Surrogate-model predictions

Al on C's site next to Pt on C's site in 4H-SiC was studied in ML-predicted HSE06, where its neutral binding energy equals 1.24 eV. Within estimated HSE06, an extra, interstitial Fe atom beside a Si atom occupying a Hf site in monoclinic HfO2 is found to have an association energy for Si_Hf(0) + Fe_i(+2) → Si_Hf–Fe_i(+2) of 1.48 eV.